{"formula": "orthorhombic Ti₅AgPt₄", "sg": "Pmmm", "xc": "ML-DFT-r2SCAN", "free-carrier plasma frequency [eV]": 4.4}
{"formula": "triclinic MgAl₃Pd₄Au₃", "sg": "P1̄", "xc": "ML-DFT-r2SCAN", "free-carrier plasma frequency [eV]": 5.8}
{"formula": "rhombohedral Ni₅Ti(PO₄)₆", "sg": "R3", "xc": "ML-r²SCAN+U", "free-carrier plasma frequency [eV]": 0.4}
{"formula": "HfZr16Pt7C8N8", "sg": "P4/mmm", "xc": "ML-DFT-r2SCAN", "free-carrier plasma frequency [eV]": 3.9}
{"formula": "tetragonal Mg₅S₂", "sg": "I4/mmm", "xc": "ML-r²SCAN+rVV10", "free-carrier plasma frequency [eV]": 4.5}
{"formula": "SrGd4Sb5", "sg": "Immm", "xc": "ML-r²SCAN+rVV10", "free-carrier plasma frequency [eV]": 2.5}
{"formula": "orthorhombic Y₂SnS", "sg": "Cmcm", "xc": "an ML model of the bands' velocities (r²SCAN, with PBEsol's spin-orbit correction)", "intraband plasma energy at the r2SCAN level [eV]": 3.0}
{"formula": "monoclinic Ra₄Cr₂Si₃Ge₄", "sg": "C2/m", "xc": "ML-DFT-r2SCAN", "free-carrier plasma frequency [eV]": 1.5}
{"formula": "tetragonal NiCu₂Ga₆", "sg": "I4̄", "xc": "ML-DFT-r2SCAN", "free-carrier plasma frequency [eV]": 6.8}
{"formula": "Ca2YInAs2Rh", "sg": "Cmcm", "xc": "ML-r²SCAN+rVV10", "free-carrier plasma frequency [eV]": 2.9}
{"formula": "PtCrIr", "sg": "Imma", "xc": "ML-DFT-r2SCAN", "free-carrier plasma frequency [eV]": 4.4}
{"formula": "Hf4PdC2", "sg": "Cmcm", "xc": "ML-DFT-r2SCAN", "free-carrier plasma frequency [eV]": 3.2}
{"formula": "orthorhombic Y₂NbPdAl₄", "sg": "Amm2", "xc": "ML-DFT-r2SCAN", "free-carrier plasma frequency [eV]": 2.8}
{"formula": "trigonal CaLaPd₂P₂", "sg": "P3̄m1", "xc": "ML-DFT-r2SCAN", "free-carrier plasma frequency [eV]": 3.7}
{"formula": "cubic Co₂₁Ga₂B₆", "sg": "Fm3̄m", "xc": "ML-DFT-r2SCAN", "free-carrier plasma frequency [eV]": 2.7}
{"formula": "CaMg6Ni4P3S2", "sg": "C2/m", "xc": "ML-DFT-r2SCAN", "free-carrier plasma frequency [eV]": 2.7}
{"formula": "tetragonal CoIr₄Al₅", "sg": "P4/mmm", "xc": "ML-DFT-r2SCAN", "free-carrier plasma frequency [eV]": 4.0}
{"formula": "monoclinic ZrAgSe₄", "sg": "C2/m", "xc": "ML-DFT-r2SCAN", "free-carrier plasma frequency [eV]": 2.9}
{"formula": "Ca3ScSbP3Pd16", "sg": "I-4m2", "xc": "ML-r²SCAN, from the Fermi surface", "mean free-carrier plasma frequency ωpl [eV]": 3.0}
{"formula": "tetragonal Ba₂AsSnN", "sg": "P4/mmm", "xc": "ML-r²SCAN+rVV10", "free-carrier plasma frequency [eV]": 3.2}
{"formula": "hexagonal BaNiAlSc", "sg": "P6₃mc", "xc": "ML-DFT-r2SCAN", "free-carrier plasma frequency [eV]": 2.9}
{"formula": "tetragonal Sc₇AgOs₂Pd₆", "sg": "P4/mmm", "xc": "ML-DFT-r2SCAN", "free-carrier plasma frequency [eV]": 4.5}
{"formula": "hexagonal Sc₂MoFe₃", "sg": "P6₃/mmc", "xc": "ML-DFT-r2SCAN", "free-carrier plasma frequency [eV]": 2.4}
{"formula": "orthorhombic NbRuRhAu", "sg": "Pmmm", "xc": "ML-DFT-r2SCAN", "free-carrier plasma frequency [eV]": 4.4}
{"formula": "trigonal Sc₃ZrCu₈", "sg": "P3m1", "xc": "ML-DFT-r2SCAN", "free-carrier plasma frequency [eV]": 3.2}
{"formula": "Ba2OsNSe", "sg": "P4/mmm", "xc": "ML-r²SCAN+rVV10", "free-carrier plasma frequency [eV]": 4.0}
{"formula": "orthorhombic Y₈Au₂Al", "sg": "Cmmm", "xc": "ML-DFT-r2SCAN", "free-carrier plasma frequency [eV]": 1.8}
{"formula": "orthorhombic LaMg₁₄Si", "sg": "Amm2", "xc": "ML-DFT-r2SCAN", "free-carrier plasma frequency [eV]": 3.6}
{"formula": "orthorhombic Nb₆Cr₅Al", "sg": "Immm", "xc": "ML-DFT-r2SCAN", "free-carrier plasma frequency [eV]": 3.9}
{"formula": "rhombohedral RuPt₄", "sg": "R3̄m", "xc": "ML-DFT-r2SCAN", "free-carrier plasma frequency [eV]": 7.0}
{"formula": "hexagonal NdZnIn", "sg": "P6₃/mmc", "xc": "ML-DFT-r2SCAN", "free-carrier plasma frequency [eV]": 3.4}
{"formula": "rhombohedral Ti₂FeCo₃", "sg": "R3̄m", "xc": "ML-DFT-r2SCAN", "free-carrier plasma frequency [eV]": 3.6}